monoclinic La6Ti12Al3Ga2Au [Pm] by ML-r2SCAN → elastic anisotropy (universal index) 0.8
tetragonal Na4LiAg3Se4 [P4/nmm] by ML-r²SCAN+rVV10 → elastic anisotropy (universal index) 0.3
cubic Co3Pt3W2 [I-43m] by ML-r2SCAN → elastic anisotropy (universal index) 0.6
hexagonal Nb2NPt [P6_3/mmc] by ML-r2SCAN → elastic anisotropy (universal index) 0.4
tetragonal PtHf2N2 [I4/mmm] by ML-r2SCAN → elastic anisotropy (universal index) 2.1
monoclinic Hf2Mg2Zr2Pt5 [Cc] by ML-r2SCAN → elastic anisotropy (universal index) 0.5
hexagonal Zr3NiCN [P-62m] by ML-r2SCAN → elastic anisotropy (universal index) 0.21
orthorhombic Sc3Ti4Ge2Si2 [Immm] by ML-r2SCAN → elastic anisotropy (universal index) 0.6
YbPd2Nb2 [I4/mmm] by ML-r2SCAN → elastic anisotropy (universal index) 0.6
monoclinic Sr2Pd2Si2Mg [C2/m] by ML-r2SCAN → elastic anisotropy (universal index) 1.0
hexagonal Ba2NiZn2P3 [P6_3/mmc] by ML-r2SCAN → elastic anisotropy (universal index) 0.12
La2Ni4SnAs3 [P4/mmm] by ML-r2SCAN → elastic anisotropy (universal index) 0.20
tetragonal Zr5Al4 [I4/mmm] by ML-r2SCAN → elastic anisotropy (universal index) 2.3
triclinic ZnRu(SO4)2 [P-1] by ML-r2SCAN → elastic anisotropy (universal index) 1.4
Hf2OAu2 [Pm] by ML-r²SCAN+rVV10 → elastic anisotropy (universal index) 1.6
LaSrAu2Ga2 [P-3m1] by ML-r2SCAN → elastic anisotropy (universal index) 0.6
Ca10Ga2Ge15Pt3 [Fmmm] by ML-r2SCAN → elastic anisotropy (universal index) 0.4
rhombohedral Ca18La2In6SO3 [R-3m] by ML-r2SCAN → elastic anisotropy (universal index) 0.14
MgSc2Ta3Sn3N3 [P63mc] by ML-r2SCAN → elastic anisotropy (universal index) 0.25
PtNi2Ga [P4/mmm] by ML-r2SCAN → elastic anisotropy (universal index) 0.6
monoclinic LaYIrGe2 [C2/m] by ML-r2SCAN → elastic anisotropy (universal index) 0.3
cubic PrCr2Al20 [Fd-3m] by ML-r2SCAN → elastic anisotropy (universal index) 0.05
rhombohedral YbTi6Ge4 [R-3m] by ML-r2SCAN → elastic anisotropy (universal index) 0.6
triclinic LaZr4Au3Se16 [P1] by ML-r2SCAN → elastic anisotropy (universal index) 2.0
Hf2V2N3 [C2/m] by ML-r2SCAN → elastic anisotropy (universal index) 0.28
Sr2GeBi5 [I4/mmm] by ML-r²SCAN+rVV10 → elastic anisotropy (universal index) 1.6
trigonal GdY3Hf6W2 [P3m1] by ML-r2SCAN → elastic anisotropy (universal index) 0.13
orthorhombic NaTaS3 [Cmcm] by ML-r2SCAN → elastic anisotropy (universal index) 5
Mn2ZnGa2 [C2/m] by ML-r2SCAN → elastic anisotropy (universal index) 1.2
triclinic La3ScTa2Si4 [P1] by ML-r2SCAN → elastic anisotropy (universal index) 0.5
tetragonal Ti4NbLi3 [I4/mcm] by ML-r2SCAN → elastic anisotropy (universal index) 2.1
monoclinic BaSrSbO3 [C2/m] by ML-r2SCAN → elastic anisotropy (universal index) 0.6